V3Pd on AlGaAs2(001); ML-DFT (r2SCAN); interface energy 0.7 J/m²
Mg9In2Co4Si9O36 (space group P-1, no. 2); ML-DFT (r2SCAN); estimated band gap 1.4 eV